- C8H6CaCl2N4 in Cmcm: ML-r2SCAN+rVV10 average electron effective mass 3.6 m_e
- MnTaF6 in P-1: ML-r2SCAN+U average electron effective mass 13.7 m_e
- C30H22As4Si8 in P2_12_12_1: ML-r2SCAN+rVV10 average electron effective mass 4.0 m_e
- Ba2 N2 Te1 in C2/c: ML-DFT-r2SCAN average electron effective mass 0.99 m_e
- H2 K1 O2 Rb1 in P2_1/m: ML-r2SCAN+rVV10 average electron effective mass 0.47 m_e
- F8 N1 O3 P1 Si2 in P2_12_12_1: ML-r2SCAN+rVV10 average electron effective mass 30 m_e
- Cd2 K1 Sb3 Sr2 in Pnma: ML-r2SCAN+rVV10 average electron effective mass 0.227 m_e
- Ni1 O6 Pt2 Zn1 in C2: ML-r2SCAN+U average electron effective mass 1.57 m_e
- Cu4P2Se6·4H2O in Cmce: ML-DFT-r2SCAN average electron effective mass 2.11 m_e
- C2H6Br2Sb in P2_1/c: ML-r2SCAN+rVV10 average electron effective mass 0.99 m_e
- K1 O2 Y1 in R-3m: ML-DFT-r2SCAN average electron effective mass 0.71 m_e
- F1 Ge1 La1 O2 in Cmcm: ML-r2SCAN+rVV10 average electron effective mass 1.03 m_e
- Cs3Bi5O9 in P31m: ML-DFT-r2SCAN average electron effective mass 0.72 m_e
- As1 Co1 F9 Zn1 in Cc: ML-r2SCAN+U average electron effective mass 0.81 m_e
- Fr1 I1 O3 in R3m: ML-DFT-r2SCAN average electron effective mass 0.66 m_e
- Nb1 Rh1 Se4 in Cm: ML-r2SCAN+rVV10 average electron effective mass 0.77 m_e
- Al2 Ba4 O7 in P6_3/mmc: ML-DFT-r2SCAN average electron effective mass 0.62 m_e
- Li3 Np2 Pu1 Te6 in C2/m: ML-r2SCAN+rVV10 average electron effective mass 8.5 m_e
- barium metatantalate in P6_3/mcm: ML-DFT-r2SCAN average electron effective mass 2.44 m_e
- La3 N1 S3 in P2_1/c: ML-r2SCAN+rVV10 average electron effective mass 1.20 m_e
- ScGaO3 in P63/mmc: ML-DFT-r2SCAN average electron effective mass 0.44 m_e
- CaZn3O4 in Amm2: ML-DFT-r2SCAN average electron effective mass 0.28 m_e
- Ge1 Pb1 S3 in P2_1/c: ML-r2SCAN+rVV10 average electron effective mass 0.81 m_e
- WCd(SCN)3 in P2: ML-DFT-r2SCAN average electron effective mass 5.1 m_e
- H3 O3 P1 Si1 Sn1 in P2_1/c: ML-r2SCAN+rVV10 average electron effective mass 1.28 m_e
- Ba2 Br1 O3 Sc1 in P4/nmm: ML-DFT-r2SCAN average electron effective mass 0.69 m_e
- C7H6Bi6O6 in P-1: ML-r2SCAN+rVV10 average electron effective mass 0.84 m_e
- Fe1 Ga2 O8 W1 in Cmmm: ML-r2SCAN+U average electron effective mass 1.59 m_e
- BaGa4O7 in P63/m: ML-DFT-r2SCAN average electron effective mass 0.32 m_e
- C9H19O4PSn in R-3: ML-r2SCAN+rVV10 average electron effective mass 1.88 m_e
- Br1 Cs1 F4 O1 in Pnma: ML-DFT-r2SCAN average electron effective mass 7.3 m_e
- H20C20IN8Cl in P-1: ML-r2SCAN+rVV10 average electron effective mass 8.6 m_e